ML-r2SCAN+rVV10 gives silicon-tellurium-sulfur glass (16 at.% Si, 55 at.% Te and 29 at.% S) (remark: a learned potential made the glass) a Young's modulus of 16.5 GPa. ML-r2SCAN+rVV10 predicts that Si-Hf-Nb-O glass (cation ratio Si:Hf:Nb = 61:25:14) (remark: a learned potential made the glass) has a Young's modulus of 71 GPa. ML-r2SCAN+rVV10 gives amorphous B61La21Ti10Si8 oxide (remark: a learned potential made the glass) a Young's modulus of 61 GPa. ML-r2SCAN+rVV10 predicts that antimony-tellurium-selenium glass (3 at.% Sb, 81 at.% Te and 16 at.% Se) (remark: a learned potential made the glass) has a Young's modulus of 18.5 GPa. ML-r2SCAN+rVV10 predicts that Si0.221B0.163C0.616:H glass (14 at.% H, 2.002 g/cc) (remark: a learned potential made the glass) has a Young's modulus of 149 GPa. ML-r2SCAN+rVV10 gives Al-Zr-Li-O glass (cation ratio Al:Zr:Li = 49:28:23) (remark: a learned potential made the glass) a Young's modulus of 126 GPa. ML-r2SCAN+rVV10 predicts that Si-P-O glass (cation ratio Si:P = 64:36) (remark: a learned potential made the glass) has a Young's modulus of 59 GPa. ML-r²SCAN predicts that nickel-aluminum-silicon glass (44 at.% Ni, 39 at.% Al and 17 at.% Si) (remark: a learned potential made the glass; the modulus is about 15% above a fully relaxed glass's) has a Young's modulus of 146 GPa. ML-r2SCAN+rVV10 predicts that amorphous C66H23N5Si6 at 2.591 g/cm³ (remark: a learned potential made the glass) has a Young's modulus of 326 GPa. ML-r²SCAN predicts that cobalt-zirconium-tantalum-copper glass (52 at.% Co, 19 at.% Zr, 18 at.% Ta and 11 at.% Cu) (remark: a learned potential made the glass; the modulus is about 15% above a fully relaxed glass's) has a Young's modulus of 124 GPa. ML-r2SCAN+rVV10 predicts that (Ba0.72Ca0.28)O glass (remark: a learned potential made the glass) has a Young's modulus of 40.6 GPa. ML-r2SCAN+rVV10 predicts that amorphous Sb39Ga23S26Te12 (remark: a learned potential made the glass) has a Young's modulus of 34.9 GPa.